* AgMgFeO3 in P-421m, temperature: 300: ML-DFT (r2SCAN) κ_L (avg., isotopically pure, 300 K, r2SCAN-BTE) 11 W m-1 K-1
* barium orthosilicate (Ba2SiO4) in Pnma, orthorhombic: an ML model of a calculation of effective masses (r2SCAN on HSE06's structure, without spin-orbit coupling) average hole effective mass 4 mₑ
* Ca3Si2C2 in I4/mmm, tetragonal: ML-DFT (r2SCAN) predicted bandgap 0.0 eV
* Fe4Sc3Si2 in C2/m, monoclinic: ML-DFT (r2SCAN) plasma energy 2.0 eV
* zinc blende-structured BP(110) with a Cd(0001) overlayer: ML-r2SCAN+rVV10 with HSE06 band edges electron Schottky barrier 1.2 eV
* K4Te2O6S2·3H2O in C2/c: ML-DFT (r2SCAN) hole eff. mass 10 mₑ
* MoTa2O7 in C2/c, monoclinic: ML-r2SCAN+U hole eff. mass 2.8 mₑ
* (0001) MnSb2N4 surface in R-3m, rhombohedral: ML-r2SCAN+rVV10 work function φ 4.4 eV
* tin (Sn) in C2/m, monoclinic, isolated Sc solute atom: ML-r2SCAN+rVV10 enthalpy of dissolution of the solute from its elemental form -0.4 eV
* largely disordered VY/a-HfO2 interface: ML-DFT (r2SCAN) (remark: a learned potential made the glass) work of separation W_sep without relaxation 4.1 J/m^2
* Sn2Co9AlSc4Y2 in Pnma, orthorhombic: ML-DFT (r2SCAN) plasma energy 1.7 eV
* Mg4As2O in I4/mmm, tetragonal: ML-DFT (r2SCAN) B_0 81 GPa
* amorphous Dy0.5Hf0.5Se1.07N0.46 on 4H-SiC: ML-r2SCAN with hybrid band edges (remark: a learned potential made the glass; this method failed a lab check; 4f levels left out) ΔE_c (Dy0.5Hf0.5Se1.07N0.46 relative to 4H-SiC) 0.0 eV
* SnTaY6O12 in Cmc2_1, orthorhombic: ML-r2SCAN+U modulus of rigidity 57 GPa
* Hf-terminated orthorhombic perovskite-structured SrHfO3(101) with a CuAu(101) overlayer: ML-r2SCAN+rVV10 (remark: this method failed a lab check) work of separation (WoS) 1.2 J/m^2
* (40-1) Ag7Ga3 surface in C2/m, monoclinic: ML-DFT (r2SCAN) work function φ 4.4 eV
* AlAs/In0.6875Ga0.3125As0.375P0.625 on GaAs(001): ML-HSE06 + spin-orbit coupling (remark: this method failed a lab check) valence band offset of AlAs with respect to In0.6875Ga0.3125As0.375P0.625 -0.4 eV
* OsNi in P4/mmm, tetragonal, Os/Ni site exchange, charge: 0: ML-DFT (r2SCAN) antisite pair formation energy (nearby sites) 0.3 eV
* TcMo2O8 in P2/c: ML-DFT (r2SCAN) modulus of rigidity 37 GPa
* Al0.75Ga0.25As/Zn0.75Mg0.25Se on GaAs(001): ML-HSE06 + spin-orbit coupling (remark: this method failed a lab check) valence band offset of Al0.75Ga0.25As with respect to Zn0.75Mg0.25Se 0.8 eV
* SnScRbS3 in P-1, triclinic: ML-hybrid DFT (HSE06) predicted bandgap 2.0 eV
* Zr3C2As in P63/mmc, (0001) surface: ML-DFT (r2SCAN) work function φ 5.2 eV
* glassy Sr0.6Ge0.32Si0.08O1.4: ML-r2SCAN+rVV10 (remark: a learned potential made the glass) Young's modulus (Y) 59 GPa
* NpLi2Tl2Te4 in C2/m, monoclinic: ML-r2SCAN+rVV10 electron band mass 3 mₑ
* Nb3Sn on GaN(000-1): ML-r2SCAN with HSE06 band edges (remark: this method failed a lab check) electron Schottky barrier 0.8 eV
* Hf2Ni on c-BN(001): ML-r2SCAN with HSE06 band edges (remark: this method failed a lab check) electron Schottky barrier 3.3 eV
* glassy Y0.93Pb0.07O1.465: ML-r2SCAN+rVV10 (remark: a learned potential made the glass) energy of formation -3.7 eV atom⁻¹
* (102) C13H17N3OS surface in P-1, triclinic, from the bulk band edges: ML-r2SCAN+rVV10 E_vac − E_VBM 5.4 eV
* Ta in Im-3m, dilute Zn solute: ML-DFT (r2SCAN) enthalpy of dissolution of the solute from its elemental form 0.3 eV
* Zr2Gd16ON16(GdO3)2 in P-3: ML-DFT (r2SCAN) predicted bandgap 1.1 eV
* Mg2Ba6Na4NF17 in Cmmm, orthorhombic, carriers: holes: ML-HSE06 with spin-orbit coupling where it matters, averaged at 300 K, over all directions average hole effective mass (HSE06) 3.1 mₑ
* Ag3VSe2O2 in P2, monoclinic: ML-DFT (r2SCAN) enthalpy of formation -0.9 eV atom⁻¹